Surrogate-model predictions

At the estimated r²SCAN+rVV10 level, cubic LaPt2(110) deposited on cubic AgSbF6(110) (remark: this method failed a lab check: work of separation) shows a work per unit area to separate the interface into two free surfaces of 4.04 J/m2.

At the estimated r²SCAN+rVV10 level, hexagonal Pd2Ge(10-10) deposited on monoclinic Ni5Ge3(110) shows a work per unit area to separate the interface into two free surfaces of 2.96 J/m2.

According to estimated r²SCAN+rVV10, cubic ZrRu(110) deposited on cubic SmRh(100) has a work per unit area to separate the interface into two free surfaces of 4.12 J/m2.

According to estimated r²SCAN+rVV10, tetragonal Y2BiO2(103) deposited on hexagonal Li3P(10-10) (remark: this method failed a lab check: work of separation) has a work per unit area to separate the interface into two free surfaces of 0.79 J/m2.

At the estimated r²SCAN+rVV10 level, cubic Al(100) deposited on trigonal MgBr2(0001) (remark: this method failed a lab check: work of separation) shows a work per unit area to separate the interface into two free surfaces of 0.23 J/m2.

According to estimated r²SCAN+rVV10, tetragonal Mo5Si3(110) deposited on cubic MgCu2(110) has a work per unit area to separate the interface into two free surfaces of 3.49 J/m2.

At the estimated r²SCAN+rVV10 level, orthorhombic IrSi(101) deposited on hexagonal BN(0001) (remark: this method failed a lab check: work of separation) shows a work per unit area to separate the interface into two free surfaces of 0.41 J/m2.

According to estimated r²SCAN+rVV10, tetragonal Co2B(101) deposited on orthorhombic ZnSiN2(100) (remark: this method failed a lab check: work of separation) has a work per unit area to separate the interface into two free surfaces of 2.7 J/m2.

At the estimated r²SCAN+rVV10 level, cubic Li3Sb(110) deposited on cubic Ca3PN(110) shows a work per unit area to separate the interface into two free surfaces of 0.84 J/m2.

At the estimated r²SCAN+rVV10 level, cubic Mo3Al2C(100) deposited on monoclinic Nb2Se(001) shows a work per unit area to separate the interface into two free surfaces of 2.44 J/m2.

At the estimated r²SCAN+rVV10 level, rhombohedral PtCoO2(0001) deposited on orthorhombic Rb2S3(110) (remark: this method failed a lab check: work of separation) shows a work per unit area to separate the interface into two free surfaces of 1.9 J/m2.

According to estimated r²SCAN+rVV10, cubic MgTe2(100) deposited on SiO2(001) (P41212) has a work per unit area to separate the interface into two free surfaces of 1.76 J/m2.

According to estimated r²SCAN+rVV10, tetragonal Hf5Te4(110) deposited on monoclinic ZrTe3(001) has a work per unit area to separate the interface into two free surfaces of 0.77 J/m2.

According to estimated r²SCAN+rVV10, Pm-3m TbZn(100) on C2/c LuNbO4(110) (remark: this method failed a lab check: work of separation) has a work per unit area to separate the interface into two free surfaces of 1.78 J/m2.

At the estimated r²SCAN+rVV10 level, cubic HfN(100) deposited on orthorhombic Ca3SiO(100) (remark: this method failed a lab check: work of separation) shows a work per unit area to separate the interface into two free surfaces of 0.82 J/m2.

At the estimated r²SCAN+rVV10 level, cubic Cu3Au(110) deposited on tetragonal AgInS2(101) (remark: this method failed a lab check: work of separation) shows a work per unit area to separate the interface into two free surfaces of 1.55 J/m2.

According to estimated r²SCAN+rVV10, orthorhombic FeSe2(001) deposited on rhombohedral KPrS2(10-14) has a work per unit area to separate the interface into two free surfaces of 0.6 J/m2.

At the estimated r²SCAN+rVV10 level, Sn(100) on LaPO4(010) (monazite structure) (remark: this method failed a lab check: a work of adhesion's change between two substrates) shows a reversible work per unit area to separate the interface into two free surfaces of 0.37 J/m2.

At the estimated r²SCAN+rVV10 level, hexagonal InGaO3(0001) deposited on rhombohedral NaTmS2(0001) shows a work per unit area to separate the interface into two free surfaces of 0.74 J/m2.

According to estimated r²SCAN+rVV10, hexagonal AlTi4N3(0001) deposited on cubic ScS(100) has a work per unit area to separate the interface into two free surfaces of 2.44 J/m2.

According to estimated r²SCAN+rVV10, trigonal Ta2C(10-10) deposited on tetragonal Ga2Te5(121) (remark: this method failed a lab check: work of separation) has a work per unit area to separate the interface into two free surfaces of 3.34 J/m2.

According to estimated r²SCAN+rVV10, cubic SrMg(110) deposited on cubic Ag(110) has a work per unit area to separate the interface into two free surfaces of 1.88 J/m2.

At the estimated r²SCAN+rVV10 level, orthorhombic Rh2O3(010) deposited on orthorhombic Sr2GeSe4(010) shows a work per unit area to separate the interface into two free surfaces of 1.12 J/m2.

At the estimated r²SCAN+rVV10 level, cubic HfMo2(100) deposited on hexagonal Sr(0001) shows a work per unit area to separate the interface into two free surfaces of 2.13 J/m2.